* Fm-3m SrO(100) on Fm-3m SrF2(110): ML-r²SCAN+rVV10 interface dipole Δ 0.07 eV
* Pm-3m ZrIr3(110) on R3m RbIO3(11-20): ML-r²SCAN+rVV10 interface dipole Δ -0.02 eV
* Cs<sub>2</sub>PbCl<sub>6</sub> (111) grown on MgAl<sub>2</sub>C<sub>2</sub> (0001): ML-r²SCAN+rVV10 interface dipole Δ 1.75 eV
* CuAlS<sub>2</sub> (101) grown on ThS<sub>2</sub> (001), coincidence cell 2: ML-r²SCAN+rVV10 interface dipole Δ 0.93 eV
* RuAl (110) grown on InVO<sub>4</sub> (112): ML-r²SCAN+rVV10 interface dipole Δ -0.81 eV
* AlN (11-20) grown on AlAs (100): ML-r²SCAN+rVV10 interface dipole Δ -0.97 eV
* Fm-3m ScSb(100) on P4/nmm LaSF(001): ML-r²SCAN+rVV10 interface dipole Δ -0.26 eV
* rhombohedral CuAlO<sub>2</sub> (01-12) grown on GaAs (100): ML-r²SCAN+rVV10 interface dipole Δ -0.61 eV
* NdOCl (001) grown on Na<sub>3</sub>AgO<sub>2</sub> (112): ML-r²SCAN+rVV10 interface dipole Δ 0.86 eV
* ScAlN<sub>2</sub> (100) [wurtzite (11-20)] grown on CuInSe<sub>2</sub> (103), coincidence cell 2: ML-r²SCAN+rVV10 interface dipole Δ -1.44 eV
* Al<sub>2</sub>TiO<sub>5</sub> (010) grown on AgScO<sub>2</sub> (01-12): ML-r²SCAN+rVV10 interface dipole Δ 1.37 eV
* P-3m1 Ho2O2Se(0001) on Pnma Ca2GeO4(100): ML-r²SCAN+rVV10 interface dipole Δ 2.12 eV
* Fe<sub>3</sub>Si (111) grown on Ba<sub>4</sub>As<sub>2</sub>O (001): ML-r²SCAN+rVV10 interface dipole Δ 1.80 eV
* CuAu<sub>3</sub> (110) grown on Na<sub>2</sub>PtO<sub>2</sub> (001): ML-r²SCAN+rVV10 interface dipole Δ 2.69 eV
* Fm-3m K2SiF6(110) on P3121 GeO2(10-11): ML-r²SCAN+rVV10 interface dipole Δ -0.75 eV
* NaCl (100) grown on BaZrO<sub>3</sub> (100): ML-r²SCAN+rVV10 interface dipole Δ 0.76 eV
* PbSb<sub>2</sub>O<sub>6</sub> (10-11) grown on BaSnO<sub>3</sub> (100): ML-r²SCAN+rVV10 interface dipole Δ 1.13 eV
* Ti (10-11) grown on Cs<sub>2</sub>PbCl<sub>6</sub> (100): ML-r²SCAN+rVV10 interface dipole Δ -0.33 eV
* TiW (110) [bcc (110)] grown on ZrS<sub>2</sub> (0001): ML-r²SCAN+rVV10 interface dipole Δ -0.74 eV
* SiS<sub>2</sub> (100) grown on FeSi (100), coincidence cell 3: ML-r²SCAN+rVV10 interface dipole Δ -0.32 eV
* Ta (110) grown on MgO (100): ML-r²SCAN+rVV10 interface dipole Δ 2.91 eV
* P63mc ZnO(0001)A on P-4m2 InGaAs2(112) [zincblende (110)]: ML-r²SCAN+rVV10 interface dipole Δ -0.08 eV
* Fm-3m Pt(110) on Fm-3m MgO(100): ML-r²SCAN+rVV10 interface dipole Δ 1.99 eV
* V (110) grown on CaAgAs (10-10): ML-r²SCAN+rVV10 interface dipole Δ 1.44 eV
* hexagonal MoS<sub>2</sub> (0001) grown on ZnSiN<sub>2</sub> (010): ML-r²SCAN+rVV10 interface dipole Δ -0.20 eV
* I-4 Cu2ZnGeTe4(001) on P42/nmc ZrO2(001): ML-r²SCAN+rVV10 interface dipole Δ 0.37 eV
* F-43m BP(110) on I-42m Ag2BaGeS4(001): ML-r²SCAN+rVV10 interface dipole Δ 0.80 eV
* LaYO<sub>3</sub> (100) grown on GaSb (110): ML-r²SCAN+rVV10 interface dipole Δ -1.41 eV
* triclinic HfZrO<sub>4</sub> (101) [baddeleyite (-101)] grown on Ta<sub>3</sub>N<sub>5</sub> (001): ML-r²SCAN+rVV10 interface dipole Δ 0.34 eV
* Cs<sub>2</sub>S (001) grown on ZnO (10-10): ML-r²SCAN+rVV10 interface dipole Δ -2.29 eV
* YOF (0001) grown on BiOF (001): ML-r²SCAN+rVV10 interface dipole Δ 0.38 eV
* LaNi<sub>2</sub> (110) grown on ZnAl<sub>2</sub>O<sub>4</sub> (110): ML-r²SCAN+rVV10 interface dipole Δ -1.67 eV